| crystal | method | remark | n-type Schottky barrier [eV] |
|---|---|---|---|
| platinum (111) contact to ML germanium selenide | ML-r²SCAN+rVV10 with HSE06 band edges | this method failed a lab check | 1.0 |
| PtTe contact to ML lead iodide | ML-r²SCAN+rVV10 with HSE06 band edges | this method failed a lab check | 0.6 |
| tantalum diselenide contact to ML tin monosulfide | ML-r²SCAN+rVV10 with HSE06 band edges | this method failed a lab check | 1.9 |
| ruthenium (0001) contact to ML h-BN | ML-r²SCAN+rVV10 with HSE06 band edges | this method failed a lab check | 2.9 |